Machine-learning estimates, not calculations

estimated DFT-HSE06 gives Mn on Y's site next to interstitial F in cubic Y2O3 (space group Ia-3) (remark: shallow levels aren't counted) a (2−/−) level relative to the valence band maximum of 3.01 eV.
ML-estimated DFT-HSE06 gives a pair made of interstitial Mn and Sc incorporated on the Si sublattice (Mn$_{\mathrm{i}}$–Sc$_{\mathrm{Si}}$) in 4H-SiC a binding energy E$_b$ for neutral pair from neutral constituents (positive if bound) of 2.68 eV.